Estimates, from a fitted model

Columns: ML-estimated elastic stiffness constant C44 [GPa]; ML-estimated enthalpy of formation ΔH_f [eV/atom]
C₀.₉₉₇₅Ga₀.₀₀₂₅ (No. 227), 581 -0.03
Er0.94Tb0.06, 28 -0.09
Ir0.65Cr0.35O2, 120 -1.25
Cr6GaAgTe2S9, 35 -0.78
CoTe, 44 -0.20
cobalt iron nitride (Co₀.₂Fe₀.₈N), 76 -0.22
tungsten gallium selenide (W₃Ga₅.₇₈Se₁.₂₂), 65 -0.17
thulium iron cobalt germanide (TmFe₁.₉Co₀.₁Ge₂), 55 -0.51
Be2ZrO4, 110 -3.39
lithium boride (LiB₁₂), 200 -0.17
Ca2.99Mg0.01Fe1.96Al0.04Ge3O12, 70 -2.44
Ba1.92O0.08C, 3.7 -0.17
Hf0.47Te1.909Bi0.53 (Fm-3m), 15 -0.54
thulium thallium oxide (Tm₂Tl₄O₉), 49 -1.90
Fe-Mn compound Fe₃Mn, 140 0.01
Sc0.5Zr0.42F3.58, 31 -4.02
Co-Pt-In compound CoPtIn₆, 40 -0.26
Ta-Mo compound Ta₀.₈₇Mo₀.₁₃, 75 -0.06
Nb-Sc-Ta compound NbScTa, 27 -0.03
HfSi₂H₆C₉, 11 -0.04
sodium tantalum carbide (NaTa₆C₁₃), 80 -0.29
copper silver iodide (Cu₀.₉Ag₀.₁I), 18 -0.34
praseodymium oxide (PrO₆), 12 -1.20
gadolinium gallium cobalt germanide (Gd₂Ga₄CoGe₂), 44 -0.64
silver titanium carbide (Ag₀.₀₆Ti₀.₉₄C₀.₉₁) (No. 225), 170 -0.92
barium strontium ruthenium oxide (Ba₀.₀₄Sr₁.₉₆RuO₄), 66 -2.41
O12Ti, 6.3 -0.51
SiMoC₂, 100 -0.02
Sn(WO₄)₂, 29 -2.11
Pb1.92Ge0.08SnSbO6.5, 54 -1.58
palladium telluride (Pd₀.₉₈Te₀.₀₂), 72 -0.03
titanium chromium phosphide (Ti₃Cr₃P₄), 110 -0.97